compound, space group, theory, result
monoclinic AgMn(SO₄)₂, C2/m, ML-r²SCAN shifted to the HSE06 gap, direct optical absorption coefficient α at λ = 589 nm 6.3 per μm
monoclinic C₁₂H₁₂I₂CuN₈O₈, C2/m, ML-r²SCAN+rVV10, splitting between the top valence band and the next same-spin band 0.227 eV